junction between Al₀.₆₂₅Ga₀.₃₇₅As₀.₈₇₅Sb₀.₁₂₅ and AlPSb (56.25% Sb), strained to InP (001) by ML-HSE06+SOC (remark: this method failed a lab check) => ΔEv (Al₀.₆₂₅Ga₀.₃₇₅As₀.₈₇₅Sb₀.₁₂₅ relative to AlP₀.₄₃₇₅Sb₀.₅₆₂₅) 0.01 eV